Estimates, from a fitted model

Table. ML-estimated unit-cell parameter a [Å].
Mn3Cu0.73Pd0.27N0.91 (Pm-3m) 3.916
SNd2Sn2 (P4/mbm) 6.57
LaInAs4 (P6/mmm) 7.18
Ti(MnGe)6 (P6/mmm) 5.151
MnZnSe2 (F-43m) 5.754
YCdO3 (P6_3cm) 5.621
AlBr4Nb4 (P63) 12.07
La1.84Ca0.16AlNi9 (P6/mmm) 5.282
AgSn (P213) 5.235
Yb3Sc2In3O12 (Ia-3d) 11.72
La3Tl0.82Ge0.03Sn0.97S7 (P6_3) 10.74
ZrSiSb (P4/nmm) 3.808
Ba3YbRhO6 (R-3c) 10.84
SrRe0.6Mn0.4O3 (I4/mcm) 6.35
GdCuPd4 (P6/mmm) 4.946
Nd3Mg0.02In0.98C (Pm-3m) 5.049
AlGaFe2 (Fm-3m) 5.109
Hf5Pt4Al (P4_2/m) 6.94
CuRhPdAu (Fm-3m) 4.006
BaZr2Ge2 (I4/mmm) 4.567
Y4P6Ag7 (Im-3m) 6.71
Y4MgAl (F-43m) 10.01
Ca5FeGa3 (P6_3/mcm) 8.66
Gd3Ge2Fe6 (Im-3m) 7.04